ordered AgBiSe₀.₅S₁.₅ (space group C2) was studied in ML-r2SCAN, where its m* (hole polaron) equals 0.60 m_0.
Mg₄SiAs₁₀ (space group R3m) was studied in ML-r2SCAN, where its m* (hole polaron) equals 0.60 m_0.
Within ML-r2SCAN, NaCuHfS₃ (space group Cmcm) is found to have a m* (hole polaron) of 1.25 m_0.
Within ML-r2SCAN, K₁₃CuAsIr₄O₂₁ (space group P2₁/c) is found to have a m* (hole polaron) of 13.9 m_0.